| Crystal | Space group | Theory | Polaron binding energy for electrons [meV] |
|---|---|---|---|
| Sr2La2O7 | Imma | ML-r²SCAN | 212 |
| CsTlGeS₃ | P1̄, #2 | ML-r2SCAN+rVV10 and r2SCAN | 70 |